Q: What does ML-r2SCAN+rVV10 give for Ba2Ir in #164?
A: The bulk modulus is 15.2 GPa.